Estimates from a network trained on simulations for known or invented materials (not calculations)

With ML-DFT (r2SCAN), we obtain for intermetallic Y4Al5 (P6_3/mmc, No. 194) an imaginary part of the interband dielectric function at 1.25 eV of 29.6.
Calculations on Sc2V2FeAg15 (P3) with ML-DFT (r2SCAN) yield an imaginary part of the interband dielectric function at 1.25 eV of 33.7.
Calculations on intermetallic TaPt12Sn3 (P4/mmm, No. 123) with ML-DFT (r2SCAN) yield an imaginary part of the interband dielectric function at 1.25 eV of 30.0.
Calculations on intermetallic Pd2BaAu4Sn3 (P-4m2, No. 115) with ML-DFT (r2SCAN) yield an imaginary part of the interband dielectric function at 1.25 eV of 23.5.